In place of calculations or measurements, all entries below give a machine-learned model's estimate of what the named method would yield. Some random noise has been added.

This section concerns substitutional silicon on the Ge site sitting between the V$_3$Ge film and the Ge (110) surface (remark: an idealized interface), whose segregation energy (final minus initial energy as the dopant leaves the semiconductor interior for the best interface site) in surrogate DFT (r2SCAN) is about -0.5 eV.
When the interface between Sb (0001) and B-terminated aluminium diboride-structured HfB$_2$ (0001) containing 1.3e15 aluminum atoms per square centimetre (remark: this method has passed no lab check, and failed one on pairs that react) is treated with surrogate r2SCAN+rVV10, the relaxed work of separation is 1.5 J m⁻².
We consider an extra nickel atom between lattice sites attached to the vacancy-centred Sn3V cluster in Ge (remark: all defects neutral), for which the surrogate hybrid DFT (HSE06) stepwise interstitial binding energy is 1.7 eV.
For Ru (0001) bonded to matlockite-structured BiOCl (001) with sulfur at 10.6 atoms per nm² in between (remark: this method failed a lab check: a work of adhesion's change between two substrates), the relaxed adhesion energy (work per area to split the interface, minimized over which surface keeps the impurity) at the surrogate r2SCAN+rVV10 level of theory is 0.4 J m⁻².
